Rough figures, taken from calculations and perturbed at random

## baddeleyite-type HfO₂, complex formed by a substitutional titanium impurity at the hafnium site and a substitutional sulfur impurity at the oxygen site
approximate HSE results
(0/2+) defect level above the top of the valence band: 1.73 eV

## 4H-SiC in P6₃mc, complex formed by a substitutional scandium impurity at the silicon site and a carbon-on-silicon antisite
approximate HSE results
(0/+) defect level above the top of the valence band: -0.07 eV

## GaN, complex formed by a substitutional phosphorus impurity at the nitrogen site and a substitutional calcium impurity at the gallium site
approximate HSE results
remark: Ca_Ga–P_N(+5) can rearrange into a lower defect; Ca_Ga–P_N(+5) may not be converged; Ca_Ga–P_N can rearrange into a lower defect
Eb for Ca_Ga (q = +1) + P_N (q = +1) + 3 h⁺ → (Ca_Ga-P_N) (q = +5) (> 0 is attractive): 2.82 eV

## ordered Hf₀.₅Zr₀.₅O₂ in Pc, complex formed by a substitutional titanium impurity at the hafnium site and a substitutional nitrogen impurity at the oxygen site, an ordered alloy
approximate HSE results
Eb for neutral defects (> 0 is attractive): 0.09 eV